These calculated values have been blurred a little, so none is exact

ZrO2 in P42/nmc, interstitial H (H(i)) diffusion, tetragonal, charge state -1 by approximate r2SCAN -> three-dimensional migration energy 1.4 eV